Machine-learning estimates, not calculations

formula  method  remark  W<sub>sep</sub> [J/m2]
LiPd (10-10) on top of Pa (101)  ML-estimated r²SCAN+rVV10  -  4.27
PtCoO<sub>2</sub> (01-12) on top of CsPbF<sub>3</sub> (110)  ML-estimated r²SCAN+rVV10  this method failed a lab check: work of separation  0.75
Pmn21 Cu2MgSiS4(010) on P42/mnm GeO2(110)  ML-estimated r²SCAN+rVV10  -  0.69
P-3m1 Sb2Te(0001) on P6/mmm SrPd5(10-10)  ML-estimated r²SCAN+rVV10  -  2.42
Be<sub>2</sub>C (111) on top of cubic C (111)  ML-estimated r²SCAN+rVV10  -  3.28
Co<sub>2</sub>B (101) on top of Ni (110)  ML-estimated r²SCAN+rVV10  -  3.48
Sc(0001) on BaF2(110) (fluorite structure)  ML-estimated r²SCAN+rVV10  this method failed a lab check: a work of adhesion's change between two substrates  0.87
Pa-3 MgTe2(100) on I41/a CaMoO4(112)  ML-estimated r²SCAN+rVV10  -  0.6
CoSi<sub>2</sub> (110) on top of LaRh<sub>2</sub> (100)  ML-estimated r²SCAN+rVV10  -  3.7
SiC (110) (zinc blende structure)/Ni (111) interface  ML-estimated r²SCAN+rVV10  this method failed its lab check  3.72
FeAl<sub>3</sub>Si<sub>2</sub> (100) on top of AlB<sub>2</sub> (10-12)  ML-estimated r²SCAN+rVV10  -  2.31
HfC (100) on top of HgCdTe<sub>2</sub> (001) [zincblende (100)]  ML-estimated r²SCAN+rVV10  this method failed a lab check: work of separation  0.76
Pm-3m BaSnO3(100) on P-4m2 HgCdTe2(001) [zincblende (100)]  ML-estimated r²SCAN+rVV10  -  0.49
RuP<sub>2</sub> (001) on top of AgCoO<sub>2</sub> (0001)  ML-estimated r²SCAN+rVV10  -  2.2
P4/mbm Mo3B2(201) on Pm-3m CoGa(110)  ML-estimated r²SCAN+rVV10  -  3.79
SrZrN<sub>2</sub> (10-14) on top of Sr<sub>3</sub>SiO (100)  ML-estimated r²SCAN+rVV10  -  0.82